Surrogate-model predictions

MgGeP2(100) with an Au(100) overlayer; surrogate r²SCAN+rVV10 (remark: this method failed a lab check: work of separation); work of separation 1.75 J/m²
I4/mmm Rb2HgO2(101) on R-3m KNdS2(10-11); surrogate r²SCAN+rVV10; work of separation 0.66 J/m²
SrBiO3(011) with a Pt2Ge3(100) overlayer; surrogate r²SCAN+rVV10 (remark: this method failed a lab check: work of separation); work of separation 1.58 J/m²
Fm-3m Pt(111) on C2/m NbSb2(20-1); surrogate r²SCAN+rVV10; work of separation 2.93 J/m²
Be(0001) on MgTiO3(0001) (ilmenite structure); surrogate r²SCAN+rVV10 (remark: this method failed a lab check: a work of adhesion's change between two substrates); work of separation 0.59 J/m²
Al(110) with a Hf5Ge3(10-11) overlayer; surrogate r²SCAN+rVV10; work of separation 2.83 J/m²
P63/mmc Co(0001) on P21/m MoTe2(001); surrogate r²SCAN+rVV10; work of separation 1.27 J/m²
BaNb7O9(001) with a PtTe2(0001) overlayer; surrogate r²SCAN+rVV10; work of separation 0.77 J/m²
YbHg(111) with a VIr3(111) overlayer; surrogate r²SCAN+rVV10; work of separation 2.86 J/m²
PtGe2(101) with an ErSb(100) overlayer; surrogate r²SCAN+rVV10; work of separation 1.43 J/m²
SnSe(111) [Cmcm] with a LiPd(0001) overlayer; surrogate r²SCAN+rVV10 (remark: this method failed a lab check: work of separation); work of separation 1.73 J/m²
TiC(100) with a TaN(10-11) [P-6m2] overlayer; surrogate r²SCAN+rVV10; work of separation 3.61 J/m²
HoHg(110) with a HfW2(100) overlayer; surrogate r²SCAN+rVV10; work of separation 3.44 J/m²
ScAlN2(100) [wurtzite (11-20)] with a PaIr3(111) overlayer; surrogate r²SCAN+rVV10 (remark: this method failed a lab check: work of separation); work of separation 2.85 J/m²
InAs(100) with a MgRh2O4(100) overlayer; surrogate r²SCAN+rVV10; work of separation 2.92 J/m²
cubic TaN(100) with a Ti3SiC2(0001) overlayer; surrogate r²SCAN+rVV10; work of separation 3.56 J/m²
Li2O(111) with a PtF4(010) overlayer; surrogate r²SCAN+rVV10; work of separation 1.21 J/m²
Sr3As4(110) with a SiSe2(010) overlayer; surrogate r²SCAN+rVV10; work of separation 0.39 J/m²
Ir(001) on Mo-ended Mo3Si(110) (A15 structure); surrogate r²SCAN+rVV10 (remark: this method has passed no lab check, and failed one on pairs that react); work of separation 5.93 J/m²
Co2B(211) with a FePt(101) overlayer; surrogate r²SCAN+rVV10; work of separation 3.9 J/m²
CrSb(10-10) with a ScGe2(010) overlayer; surrogate r²SCAN+rVV10; work of separation 1.59 J/m²
rhombohedral CuAlO2(11-20) with a Sn(110) overlayer; surrogate r²SCAN+rVV10 (remark: this method failed a lab check: work of separation); work of separation 0.88 J/m²
Li(110)/Sn-ended Ti2SnC(0001) (211 MAX structure) stack; surrogate r²SCAN+rVV10 (remark: this method has passed no lab check, and failed one on pairs that react); work of separation 2.28 J/m²
cubic C(100) with a CdZnTe2(100) [zincblende (110)] overlayer; surrogate r²SCAN+rVV10; work of separation 2.82 J/m²
AlPO4(0001) with a Ni2Ge(101) overlayer; surrogate r²SCAN+rVV10 (remark: this method failed a lab check: work of separation); work of separation 1.22 J/m²
Zr2Ni(211) with a Ti2GaC(0001) overlayer; surrogate r²SCAN+rVV10; work of separation 3.93 J/m²
AcH2(111) with a ZrTe2(0001) overlayer; surrogate r²SCAN+rVV10; work of separation 1.51 J/m²
Y2C(0001) with a Mo3Te4(10-11) overlayer; surrogate r²SCAN+rVV10; work of separation 2.31 J/m²
NaBr(100) with a CoAl(100) overlayer; surrogate r²SCAN+rVV10 (remark: this method failed a lab check: work of separation); work of separation 0.99 J/m²
F-43m ZnTe(110) on Fm-3m Cs2ZrCl6(110); surrogate r²SCAN+rVV10; work of separation 0.14 J/m²
Au(111) with a TbZn(110) overlayer; surrogate r²SCAN+rVV10; work of separation 2.8 J/m²
TaN(11-20) [P-62m] with a RuAl(100) overlayer; surrogate r²SCAN+rVV10; work of separation 4.86 J/m²